Learned estimates of DFT results for real and hypothetical materials (not first-principles results).

ML-DFT-r2SCAN run on amorphous Ca₀.₅₉Si₀.₄₁O₁.₂₅N₀.₁₁ (remark: a learned potential made the glass) finished: static relative permittivity εr = 10.4
ML-DFT-r2SCAN run on amorphous ZnO–SnO₂–Nb₂O₅ (56.8 mol% ZnO, 33.9 mol% SnO₂, 9.3 mol% Nb₂O₅) (remark: a learned potential made the glass) finished: static relative permittivity εr = 16.4
ML-DFT-r2SCAN run on amorphous Si81Co12Al7 oxide (remark: a learned potential made the glass) finished: static relative permittivity εr = 4.35
ML-DFT-r2SCAN run on amorphous Zr48La34Ca9Ta9 oxide (remark: a learned potential made the glass) finished: static relative permittivity εr = 23.2
ML-DFT-r2SCAN run on amorphous Nb₂O₅–CaO (60 mol% Nb₂O₅, 40 mol% CaO) (remark: a learned potential made the glass) finished: static relative permittivity εr = 20.2
ML-DFT-r2SCAN run on amorphous Si₀.₉₁Zr₀.₀₅Ca₀.₀₄O₁.₃₈N₀.₃₉ (remark: a learned potential made the glass) finished: static relative permittivity εr = 5.60
ML-DFT-r2SCAN run on amorphous SiO₂–ZrO₂–MgO–HfO₂ (62 mol% SiO₂, 14 mol% ZrO₂, 13 mol% MgO, 11 mol% HfO₂) (remark: a learned potential made the glass) finished: static relative permittivity εr = 7.41
ML-DFT-r2SCAN run on amorphous Si₀.₅₉Al₀.₃Zr₀.₁₁O₁.₆₉N₀.₁₁ (remark: a learned potential made the glass) finished: static relative permittivity εr = 6.28
ML-DFT-r2SCAN run on amorphous Te69Zn20Si11 oxide (remark: a learned potential made the glass) finished: static relative permittivity εr = 17.0
ML-DFT-r2SCAN run on amorphous Al₂O₃-In₂O₃ (molar ratio 84:16) (remark: a learned potential made the glass) finished: static relative permittivity εr = 9.7
ML-DFT-r2SCAN run on amorphous Si₀.₇₁Al₀.₂₉O₁.₂₁N₀.₄₃ (remark: a learned potential made the glass) finished: static relative permittivity εr = 6.13
ML-DFT-r2SCAN run on amorphous P₁₇Se₃₁S₅₂ (at.%) (remark: a learned potential made the glass) finished: static relative permittivity εr = 6.63